compound	symmetry	case	method	result
orthorhombic Mg3Ba2O5	Cmcm	at 300 K	ML-r2SCAN	κ_lat without phonon-isotope scattering 4 W/mK
monoclinic Al2Sm2CaSrO8	P21/m	at 300 K	ML-r2SCAN	κ_lat without phonon-isotope scattering 2.4 W/mK
tetragonal ordered Cd0.75Zn0.25Se	I-42m	at 300 K	ML-r2SCAN	κ_lat without phonon-isotope scattering 5 W/mK
monoclinic SnGeTeSe	P21/m	temperature: 300	ML-r2SCAN	average lattice thermal conductivity κ_L at 300 K without isotope scattering (Boltzmann transport equation, r2SCAN) 1.6 W/mK
monoclinic InTlF4	C2/c	-	ML-r2SCAN	average lattice thermal conductivity κ_L at 300 K without isotope scattering (Boltzmann transport equation, r2SCAN) 1.0 W/mK
YScCF2	P3m1	at 300 K	ML-r2SCAN	κ_lat without phonon-isotope scattering 6 W/mK
YThCdAg2IO7	P-1	at 300 K	ML-r2SCAN	κ_lat without phonon-isotope scattering 2.4 W/mK
Ba4B2Te2S5	P4/mbm	at 300 K	ML-r2SCAN+rVV10	κ_lat without phonon-isotope scattering 1.3 W/mK
monoclinic AlBaSiN3	C2/m	at 300 K	ML-r2SCAN	κ_lat without phonon-isotope scattering 10 W/mK
CsRh5S8	C2/m	at 300 K	ML-r2SCAN	κ_lat without phonon-isotope scattering 4 W/mK
monoclinic Ga3SiCN3	Pm	at 300 K	ML-r2SCAN	κ_lat without phonon-isotope scattering 151 W/mK
LuZn3InO6	R3m	-	ML-r2SCAN	average lattice thermal conductivity κ_L at 300 K without isotope scattering (Boltzmann transport equation, r2SCAN) 20 W/mK
monoclinic Cd3Cs2Te4	P2/c	at 300 K	ML-r2SCAN+rVV10	κ_lat without phonon-isotope scattering 0.4 W/mK
FeSeO4	P63/m	at 300 K	ML-r2SCAN+U	κ_lat without phonon-isotope scattering 3.2 W/mK
monoclinic TiLi2S3	C2/c	at 300 K	ML-r2SCAN+rVV10	κ_lat without phonon-isotope scattering 2.4 W/mK
orthorhombic InYBa2O5	Cmc21	at 300 K	ML-r2SCAN	κ_lat without phonon-isotope scattering 3.1 W/mK
orthorhombic TiCuLa2Se5	Cmc21	-	ML-r2SCAN	average lattice thermal conductivity κ_L at 300 K without isotope scattering (Boltzmann transport equation, r2SCAN) 2.0 W/mK
RbHTeO3	P-1	at 300 K	ML-r2SCAN	κ_lat without phonon-isotope scattering 1.1 W/mK
Li6CaAl2Bi2S10	P-31m	temperature: 300	ML-r2SCAN	average lattice thermal conductivity κ_L at 300 K without isotope scattering (Boltzmann transport equation, r2SCAN) 2.0 W/mK
rhombohedral trifluorosulfonium tetrafluoroborate	R3m	at 300 K	ML-r2SCAN	κ_lat without phonon-isotope scattering 0.8 W/mK
trigonal ordered HgTe0.25S0.75	P3221	temperature: 300	ML-r2SCAN+rVV10	average lattice thermal conductivity κ_L at 300 K without isotope scattering (Boltzmann transport equation, r2SCAN) 0.6 W/mK
orthorhombic ZrGa2O4F2	Pnma	at 300 K	ML-r2SCAN	κ_lat without phonon-isotope scattering 6 W/mK
trigonal Al12Ga11Ge2As23	P3m1	at 300 K	ML-r2SCAN	κ_lat without phonon-isotope scattering 28 W/mK
Ni2LaTaO6	R3	at 300 K	ML-r2SCAN+U	κ_lat without phonon-isotope scattering 4 W/mK